Predictions of a model fitted to DFT (not calculations)

TaB–Si (001) interface by ML-r²SCAN with HSE06 band edges (remark: this method failed a lab check) -> Schottky barrier height for electrons 0.48 eV
rhombohedral BiFeO₃ (112̄0) contacted by cubic TbHg (110) by ML-r²SCAN+rVV10 with HSE06 band edges (remark: this method failed a lab check; 4f levels left out) -> Schottky barrier height for electrons 0.87 eV